Learned estimates of DFT results (not calculations).

- PbGeS₂ [#160]: ML-r²SCAN+rVV10 formation energy from the elements -0.4 eV per atom